Estimates, from a fitted model

# ML-estimated highest phonon frequency [cm⁻¹]; ML-estimated ΔH_f [eV/atom]; ML-estimated volume per atom [Å³]
CaO2 (I4/mmm) = 908, -2.2, 12.1
LaO (lanthanum monoxide) = 304, -3.1, 17.1
K3Ho3Fe3W4O21 = 856, -2.6, 12.6
FePSe4 = 467, -0.29, 24
Cs2GeI6 = 196, -1.0, 43
Yb3Mn4V4P3O26 = 1097, -2.7, 12.6
Ta4Al2Zn8PbO22 = 885, -2.5, 11.5
NiZrMg2Cl10 = 400, -1.9, 24
MgSe2S5 = 473, -0.39, 24
Lu0.97Ti0.03FeO3 = 660, -2.8, 11.1
ZnAgP (F-43m) = 263, -0.17, 17.3
TiNaCsS3 = 449, -1.5, 26
MnCs2SeO4F3 (P2_1/c) = 936, -2.1, 18.9
LiGe2Sb3 = 331, -0.11, 28
Pd6Si = 306, -0.35, 14.5
CsAuCl4 = 375, -1.1, 31